These calculated values have been blurred a little, so none is exact

α-quartz silica, migration of the Ar interstitial, q = 0 by approximate HSE06 → migration barrier (along [0 0 1]) 0.36 eV
β-Ga2O3 in C2/m, Fe on Ga's site next to Ge on Ga's site by approximate HSE06 → transition level above valence band (+2/+1) 0.11 eV